{"formula": "Sm4Zr4Fe3Ni3", "sg": "Fmmm", "xc": "ML-r2SCAN meta-GGA", "ΔEf [eV atom⁻¹]": -0.10}
{"formula": "VIr/GaSb (001) Schottky junction", "xc": "ML-r2SCAN meta-GGA", "specific interfacial energy [J/m²]": 1.09}